A fitted model's guesses for possibly hypothetical materials (not first-principles results)

With ML-r2SCAN+U, we obtain for CrSnF7 [P63/m] (at a temperature of 300 K) a phonon thermal conductivity of the isotopically pure crystal of 3.13 W/(m·K).
With ML-DFT-r2SCAN, we obtain for NbIn3MoIrO13 [P21/m] (at a temperature of 300 K) a phonon thermal conductivity of the isotopically pure crystal of 3.8 W/(m·K).
Calculations on LiTl3GaP3TeS [P2] with ML-r2SCAN+rVV10 yield an isotropic average of the lattice thermal conductivity tensor at 300 K without isotopic disorder (phonon Boltzmann equation, r2SCAN meta-GGA) of 1.72 W/(m·K).
Calculations on LiMg2GaS4 [I-42m] (at a temperature of 300 K) with ML-r2SCAN+rVV10 yield a phonon thermal conductivity of the isotopically pure crystal of 14.3 W/(m·K).
With ML-DFT-r2SCAN, we obtain for K2Zn3H8 [P4bm] (at a temperature of 300 K) a phonon thermal conductivity of the isotopically pure crystal of 1.59 W/(m·K).
Calculations on Sm9Tm3Cr2O24 [Cm] (at a temperature of 300 K) with ML-DFT-r2SCAN yield a phonon thermal conductivity of the isotopically pure crystal of 1.95 W/(m·K).
With ML-DFT-r2SCAN, we obtain for ordered Sr3.5Ca3.5Sc2O10 [P-4m2] (at a temperature of 300 K) a phonon thermal conductivity of the isotopically pure crystal of 3.8 W/(m·K).
With ML-DFT-r2SCAN, we obtain for SnPN3 [P21] (at a temperature of 300 K) a phonon thermal conductivity of the isotopically pure crystal of 13.7 W/(m·K).
Calculations on Tb3NbO7 [C2221] (at a temperature of 300 K) with ML-DFT-r2SCAN yield a phonon thermal conductivity of the isotopically pure crystal of 2.37 W/(m·K).
Calculations on Cu2SiSe3 [P31m] (temperature: 300) with ML-DFT-r2SCAN yield an isotropic average of the lattice thermal conductivity tensor at 300 K without isotopic disorder (phonon Boltzmann equation, r2SCAN meta-GGA) of 3.6 W/(m·K).
With ML-DFT-r2SCAN, we obtain for MnNi3F8 [P21] (at a temperature of 300 K) a phonon thermal conductivity of the isotopically pure crystal of 5.2 W/(m·K).
Calculations on CaIrVO6 [C2/c] (at a temperature of 300 K) with ML-DFT-r2SCAN yield a phonon thermal conductivity of the isotopically pure crystal of 4.2 W/(m·K).
With ML-r2SCAN+rVV10, we obtain for ordered AlSb0.8P0.2 [Pna21] an isotropic average of the lattice thermal conductivity tensor at 300 K without isotopic disorder (phonon Boltzmann equation, r2SCAN meta-GGA) of 29.2 W/(m·K).
Calculations on Fe2Ge2O7 [R-3] (temperature: 300) with ML-DFT-r2SCAN yield an isotropic average of the lattice thermal conductivity tensor at 300 K without isotopic disorder (phonon Boltzmann equation, r2SCAN meta-GGA) of 6.8 W/(m·K).
Calculations on ordered Te1.5S1.5As8 [Pm] with ML-r2SCAN+rVV10 yield an isotropic average of the lattice thermal conductivity tensor at 300 K without isotopic disorder (phonon Boltzmann equation, r2SCAN meta-GGA) of 2.13 W/(m·K).
Calculations on Zn2MoS4 [I-42m] (at 300 K) with ML-r2SCAN+rVV10 yield a phonon thermal conductivity of the isotopically pure crystal of 9.1 W/(m·K).